Properties predicted by machine learning (not calculations)

When Pd2IrCuC (palladium iridium copper carbide) (P4mm, #99) is calculated with ML-DFT (r2SCAN), the elastic constant (C11) is 362 GPa.

We ran ML-DFT (r2SCAN) on HgPb7 intermetallic (Fm-3m, #225) and found that its elastic constant (C11) is 53 GPa.

When TlK3O5 (thallium potassium oxide) (C2/c, #15) is calculated with ML-DFT (r2SCAN), the elastic constant (C11) is 71 GPa.

We ran ML-DFT (r2SCAN) on HfTi2Al2 intermetallic (P4/mbm, #127) and found that its elastic constant (C11) is 220 GPa.

We ran ML-r2SCAN+U on AsCrO5 (P21/c, #14) and found that its elastic constant (C11) is 125 GPa.

When Cu3MnSe2Te2 (Cmm2, #35) is calculated with ML-r2SCAN+rVV10 and r2SCAN, the elastic constant (C11) is 63 GPa.

We ran ML-DFT (r2SCAN) on Ba2MgZn3Cu2Pb2 (P63/mmc) and found that its elastic constant (C11) is 84 GPa.

We ran ML-DFT (r2SCAN) on Mg4PdGa12 (Im-3m) and found that its elastic constant (C11) is 100 GPa.

When B2Bi2GeLi2Se9 (P2, #3) is calculated with ML-r2SCAN+rVV10, the elastic constant (C11) is 61 GPa.

When Rb2ThMo3O12 (rubidium thorium molybdenum oxide) (C2/c, #15) is calculated with ML-DFT (r2SCAN), the elastic constant (C11) is 64 GPa.

We ran ML-DFT (r2SCAN) on Ba9Cu6Mg15Pt3Zn8 (P-62m, #189) and found that its elastic constant (C11) is 58 GPa.

When HfZn2GaAg intermetallic (P-1, #2) is calculated with ML-DFT (r2SCAN), the elastic constant (C11) is 175 GPa.

When Ba4Ca2Mg6In3Co2Cu (P4/mmm) is calculated with ML-DFT (r2SCAN), the elastic constant (C11) is 62 GPa.

When CaZnTi2O6 (calcium zinc titanium oxide) (R3, #146) is calculated with ML-DFT (r2SCAN), the elastic constant (C11) is 307 GPa.

When H6HfLi2O6 (R-3, #148) is calculated with ML-r2SCAN+rVV10, the elastic constant (C11) is 95 GPa.

We ran ML-DFT (r2SCAN) on Al4Zn3Ag2Mo7 (C2/m) and found that its elastic constant (C11) is 281 GPa.

When Sr2LiLa2Ga2 intermetallic (P63/mmc, #194) is calculated with ML-DFT (r2SCAN), the elastic constant (C11) is 55 GPa.

When Zr10Ga3P3 (P-62m) is calculated with ML-DFT (r2SCAN), the elastic constant (C11) is 244 GPa.

When Hf3O (hafnium oxide) (Cmmm, #65) is calculated with ML-DFT (r2SCAN), the elastic constant (C11) is 280 GPa.

When Cs2RbScBi2 intermetallic (Ibam, #72) is calculated with ML-r2SCAN+rVV10, the elastic constant (C11) is 24 GPa.

When AsCe4PS2 (P2/m, #10) is calculated with ML-r2SCAN+rVV10, the elastic constant (C11) is 130 GPa.

When N3PdTa2 (P4/mmm, #123) is calculated with ML-DFT (r2SCAN), the elastic constant (C11) is 477 GPa.

When HfRu7 intermetallic (Fm-3m, #225) is calculated with ML-DFT (r2SCAN), the elastic constant (C11) is 446 GPa.

We ran ML-DFT (r2SCAN) on CaSnRuO6 (calcium tin ruthenium oxide) (P-31c, #163) and found that its elastic constant (C11) is 235 GPa.

We ran ML-DFT (r2SCAN) on Pd2Mo5 intermetallic (Ibam, #72) and found that its elastic constant (C11) is 400 GPa.

When Fe3Ga2Ge2 (iron gallium germanide) (P-31m, #162) is calculated with ML-DFT (r2SCAN), the elastic constant (C11) is 198 GPa.

When Bi4CuLa4NiPt18 (R3, #146) is calculated with ML-DFT (r2SCAN), the elastic constant (C11) is 205 GPa.

When AgAuBaPd2Zn (Pmm2, #25) is calculated with ML-DFT (r2SCAN), the elastic constant (C11) is 120 GPa.

When GaHfS (gallium hafnium sulfide) (P4/nmm, #129) is calculated with ML-DFT (r2SCAN), the elastic constant (C11) is 197 GPa.

When Zn5Cr4Al intermetallic (P4/mmm, #123) is calculated with ML-DFT (r2SCAN), the elastic constant (C11) is 149 GPa.

We ran ML-DFT (r2SCAN) on DyTeC2 (Pnma) and found that its elastic constant (C11) is 124 GPa.

When Sr4AgPt3 intermetallic (Pmm2, #25) is calculated with ML-DFT (r2SCAN), the elastic constant (C11) is 77 GPa.